Crystal & Space group & Method & Cohesive energy with spin-orbit coupling [eV/atom] \\
\hline
InPt$_9$Zr$_2$ & P4/mmm & ML-DFT-r2SCAN & 5.9 \\
Sn$_4$Ti$_7$ & R$\bar{3}$m & ML-DFT-r2SCAN & 4.4 \\
Sn$_3$Pt$_2$AuGa$_3$ & P$\bar{6}$2m & ML-DFT-r2SCAN & 3.8 \\
C$_3$H$_6$AuIN$_2$Sn & P2$_1$/c & ML-r²SCAN+rVV10 & 4.1 \\
RuTl$_3$I$_2$Cl$_6$ & C2/m & ML-r²SCAN+rVV10 & 2.7 \\
Hf$_3$WP$_6$O$_{24}$ & I4$_1$22 & ML-DFT-r2SCAN & 6.2 \\
Pt$_5$NiSc$_6$ & Cmmm & ML-DFT-r2SCAN & 5.7 \\
InMgAgSe$_3$ & C222 & ML-DFT-r2SCAN & 3.2 \\
Al$_3$RhSn$_2$ & R$\bar{3}$m & ML-DFT-r2SCAN & 4.0 \\
HfY$_2$S$_5$ & Cmcm & ML-r²SCAN+rVV10 & 5.9 \\
CdNa$_2$O$_2$ & I4/mmm & ML-DFT-r2SCAN & 3.1 \\
Sn$_4$Ag$_8$TeSe$_4$S$_7$ & Cm & ML-r²SCAN+rVV10 & 3.3 \\
Co$_2$Mn$_7$ZrP$_3$ & P4/m & ML-DFT-r2SCAN & 4.2 \\
RbAsO(OH)4 & P-1 & ML-DFT-r2SCAN & 3.8 \\
InAu$_5$Pd$_2$ & Pbam & ML-DFT-r2SCAN & 3.8 \\
AgSrP & P$\bar{6}$m2 & ML-DFT-r2SCAN & 3.5 \\
Pd6Sn2P & P-62m & ML-DFT-r2SCAN & 4.4 \\
Au$_2$SrF$_8$ & I$\bar{4}$ & ML-DFT-r2SCAN & 3.5 \\
ZrGaSb & Fdd2 & ML-DFT-r2SCAN & 4.2 \\
Rh$_6$V$_2$Zr & C2/m & ML-r²SCAN+rVV10 & 5.9 \\
TiHfBiO$_6$ & P2$_1$/m & ML-DFT-r2SCAN & 5.9 \\
Na$_6$SbP$_2$Se$_3$ & C2/m & ML-r²SCAN+rVV10 & 2.9 \\
TaSrTlSe$_4$ & P2$_1$/m & ML-r²SCAN+rVV10 & 4.4 \\
LaAu2Al4 & Pnma & ML-DFT-r2SCAN & 4.3 \\